# Approximate values from a learned model for possibly hypothetical materials (not first-principles results)

compound & space group & case & method & result \\
\hline
C₁₀H₁₁NOS & P1̄ & - & ML-r2SCAN+rVV10 & average electron effective mass 4.9 mₑ \\
Gd₃Y₂Ga₃Ag₂S₇ & P2₁ & (1 0 1̄) facet, from the bulk band edges & ML-hybrid DFT (HSE06) & VBM depth below vacuum 4.25 eV \\